Calculated results with some random noise added

approximate hybrid DFT (HSE06) run on elemental silicon, zinc diffusing interstitially, q=0 finished: migration barrier (in all three dimensions) = 1.23 eV